Compound	Space group	System	Functional	Surface energy γ [J/m^2]
rhombohedral CaLaSb2	#166	(0001) facet	ML-r²SCAN	0.54